compound	space group	method	result
orthorhombic Ge1 La4 O8 Se2 Si1	Pbcm, No. 57	ML-r2SCAN, quasi-harmonic to first order	mean linear thermal expansion at 300 K by r2SCAN 10.2 10⁻⁶/K
cubic Fe1 Ir1	Pm3̄m, No. 221	ML-r2SCAN, quasi-harmonic to first order	mean linear thermal expansion at 300 K by r2SCAN 7.8 10⁻⁶/K
GaPd7S2	Pccm	ML-r²SCAN	mean linear thermal expansion at 300 K 13.6 ppm/K
Ba3Ag	Pm-3m	ML-r²SCAN	mean linear thermal expansion at 300 K 20.1 ppm/K
cubic Ac3 Au3 Bi4	I4̄3d, No. 220	ML-r2SCAN, quasi-harmonic to first order	mean linear thermal expansion at 300 K by r2SCAN 15.1 10⁻⁶/K
monoclinic Ga1 O6 Sr2 Ta1	C2/m, No. 12	ML-r2SCAN, quasi-harmonic to first order	mean linear thermal expansion at 300 K by r2SCAN 8.5 10⁻⁶/K
trigonal Co2 Si1 Ti2	P3̄m1, No. 164	ML-r2SCAN, quasi-harmonic to first order	mean linear thermal expansion at 300 K by r2SCAN 8.9 10⁻⁶/K
tetragonal La9 N8 Ta1 Ti1	P4/mmm, No. 123	ML-r²SCAN	mean linear thermal expansion at 300 K 8.5 ppm/K
orthorhombic C4 Re3 Ta4	Fmmm, No. 69	ML-r2SCAN, quasi-harmonic to first order	mean linear thermal expansion at 300 K by r2SCAN 4.8 10⁻⁶/K
Zr₂InN MAX phase	-	ML-r2SCAN, quasi-harmonic to first order	mean linear thermal expansion at 300 K by r2SCAN 8.2 10⁻⁶/K
tetragonal Ba2 Ge2 O1 Se6 Zn1	P4̄2₁m, No. 113	ML-r²SCAN	mean linear thermal expansion at 300 K 11.8 ppm/K
orthorhombic Ge2 Hf2 Ir3	Cmmm, No. 65	ML-r2SCAN, quasi-harmonic to first order	mean linear thermal expansion at 300 K by r2SCAN 8.0 10⁻⁶/K
ZnBiSb	C2/m	ML-r2SCAN, quasi-harmonic to first order	mean linear thermal expansion at 300 K by r2SCAN 14.2 10⁻⁶/K
Y3Ni4Al4	I-43m	ML-r2SCAN, quasi-harmonic to first order	mean linear thermal expansion at 300 K by r2SCAN 10.1 10⁻⁶/K
monoclinic C2 Nb1 V2	P2₁, No. 4	ML-r2SCAN, quasi-harmonic to first order	mean linear thermal expansion at 300 K by r2SCAN 5.2 10⁻⁶/K
Mn2Al5	P4/mbm	ML-r2SCAN, quasi-harmonic to first order	mean linear thermal expansion at 300 K by r2SCAN 13.6 10⁻⁶/K
Er2ReC2	Pnma	ML-r2SCAN, quasi-harmonic to first order	mean linear thermal expansion at 300 K by r2SCAN 6.3 10⁻⁶/K
triclinic Ga1 Pd2 Te3	P1, No. 1	ML-r²SCAN	mean linear thermal expansion at 300 K 9.9 ppm/K
triclinic Be2 Cd6 Re1 S16 Zn7	P1, No. 1	ML-r2SCAN, quasi-harmonic to first order	mean linear thermal expansion at 300 K by r2SCAN 7.0 10⁻⁶/K
orthorhombic Cr1 N1	Cmcm, No. 63	ML-r²SCAN	mean linear thermal expansion at 300 K 5.4 ppm/K
hexagonal Al1 Ge1 Sr1	P6̄m2, No. 187	ML-r²SCAN	mean linear thermal expansion at 300 K 15.7 ppm/K
Ti2AlN	P63/mmc	ML-r²SCAN	mean linear thermal expansion at 300 K 7.4 ppm/K
orthorhombic Ir1 Si1	Pnma, No. 62	ML-r2SCAN, quasi-harmonic to first order	mean linear thermal expansion at 300 K by r2SCAN 7.2 10⁻⁶/K
monoclinic As1 N1 O1	C2/m, No. 12	ML-r2SCAN, quasi-harmonic to first order	mean linear thermal expansion at 300 K by r2SCAN 15.1 10⁻⁶/K